Machine-learning estimates, not calculations

NbRh3(111) grown on YB12(111) by estimated r²SCAN+rVV10 => work of separation W_sep 6 J m⁻²
Ir(111) on a PbF2(111) (fluorite structure) substrate by estimated r²SCAN+rVV10 (remark: this method failed a lab check: a work of adhesion's change between two substrates) => work of separation W_sep 0.9 J m⁻²
CaIn2P2(0001) grown on TaVO5(010) by estimated r²SCAN+rVV10 => work of separation W_sep 1.2 J m⁻²
P63/mmc Zr3Al3C5(0001) on Pnma HfSi(001) by estimated r²SCAN+rVV10 => work of separation W_sep 2.3 J m⁻²
MgTi2O5(110) grown on CeO2(111) by estimated r²SCAN+rVV10 => work of separation W_sep 1.3 J m⁻²
hexagonal YSi2(11-20) grown on Ca3SnO(110) by estimated r²SCAN+rVV10 (remark: this method failed a lab check: work of separation) => work of separation W_sep 1 J m⁻²
Au(111) on an AlN(10−10) (wurtzite structure) substrate by estimated r²SCAN+rVV10 (remark: this method failed its lab check) => work of separation W_sep 1.9 J m⁻²
P2O5(100) grown on BaSnF6(01-12) by estimated r²SCAN+rVV10 => work of separation W_sep 0.5 J m⁻²
Th(110) grown on Pd5B2(201) by estimated r²SCAN+rVV10 => work of separation W_sep 3.9 J m⁻²
Ti3AlC(110) grown on VB2(10-11) by estimated r²SCAN+rVV10 => work of separation W_sep 4.6 J m⁻²
P-3m1 ZrTe2(0001) on Fm-3m InTe(110) by estimated r²SCAN+rVV10 => work of separation W_sep 0.4 J m⁻²
CuAu(101) on a Nb2O5(110) (B-type pentoxide structure) substrate by estimated r²SCAN+rVV10 (remark: this method failed a lab check: a work of adhesion's change between two substrates) => work of separation W_sep 0.8 J m⁻²
V2O5(001) grown on KCuO2(110) by estimated r²SCAN+rVV10 => work of separation W_sep 0.5 J m⁻²
Ti3B4(001) grown on Na3OCl(110) by estimated r²SCAN+rVV10 (remark: this method failed a lab check: work of separation) => work of separation W_sep 1.2 J m⁻²
C2/m Ni3Sn4(100) on I41/amd TiO2(112) by estimated r²SCAN+rVV10 (remark: this method failed a lab check: work of separation) => work of separation W_sep 1.1 J m⁻²
ZrC(100) grown on Ta(111) by estimated r²SCAN+rVV10 => work of separation W_sep 3.5 J m⁻²
ZrTe(11-20) grown on Er(10-10) by estimated r²SCAN+rVV10 => work of separation W_sep 2 J m⁻²
P4/nmm LaCuOSe(100) on R-3m KYS2(10-14) by estimated r²SCAN+rVV10 => work of separation W_sep 1 J m⁻²
I41/amd TbVO4(110) on Pna21 ZnSiN2(100) by estimated r²SCAN+rVV10 => work of separation W_sep 1.3 J m⁻²
P63/mmc Ti2AlC(0001) on P63/mmc NiSb(0001) by estimated r²SCAN+rVV10 => work of separation W_sep 4.1 J m⁻²
ZrRh3(111) grown on Ho(0001) by estimated r²SCAN+rVV10 => work of separation W_sep 4 J m⁻²
Tl2O(0001) grown on K3Bi(10-10) by estimated r²SCAN+rVV10 => work of separation W_sep 0.3 J m⁻²
BeAl2O4(100) grown on Th3N4(0001) by estimated r²SCAN+rVV10 => work of separation W_sep 2.2 J m⁻²
Nb2Se3(10-1) grown on LaPt2(110) by estimated r²SCAN+rVV10 => work of separation W_sep 1.4 J m⁻²